Estimates, from a fitted model

For each compound: ML-estimated band gap [eV]; ML-estimated melting point [K]; ML-estimated bulk modulus K [GPa]
Eu3B2S6 (R-3c): 1.9 1350 45
MoTe₁.₆₇Se₀.₃₃ (P2₁/m): 0.53 1375 39
Al₀.₇₄In₀.₂₆P₀.₂₈Sb₀.₇₂: 1.5 1176 61
Ba2CuPt0.06W0.94O6: 2.4 1924 120
V₀.₇₅Cr₀.₂₅O₂ (P4₂/mnm): 0.9 1691 180
RhYO₃: 1.8 2025 200
SiH2CBr2: 5.2 382 9
PbMo₀.₇W₀.₃O₄: 3.4 1285 63
AgGdBa₂S₄: 2.5 1645 52
BiSrSe₃ (P2₁2₁2₁): 0.76 1157 39
EuIn2N2: 0.56 1530 100
WLiKO₄: 5.3 1037 25
Li₂Ba₃S₄: 3.6 1631 43
Se₄FeMo₃S₃: 0.9 1414 67
La₂Zr₂Te₂O₅: 1.7 2087 69
IrN₂La₂S₂: 1.1 1832 110